Surrogate-model predictions

Compound & Method & Work of interfacial separation [J m-2] \\
\hline
I4/m Ti$_4$O$_5$ (100)/Fm$\bar{3}$m Ag (110) & ML-r2SCAN+rVV10 & 1.51 \\
P$\bar{6}$m2 LiPd (10$\bar{1}$0)/P$\bar{3}$1c Ti$_6$O (0001) & ML-r2SCAN+rVV10 & 4.17 \\